Surrogate-model predictions

1. Gd3NbO7 (100) with a calcium cyanamide (01-12) overlayer: ML-estimated r2SCAN+rVV10 work of separation (WoS) 1.05 J/m2
2. Ca3BiN (110) with a potassium magnesium fluoride (110) overlayer: ML-estimated r2SCAN+rVV10 work of separation (WoS) 0.63 J/m2